K₆OBr₂Cl₂ (C2/m) | ML-r²SCAN+rVV10 | ΘD 208 K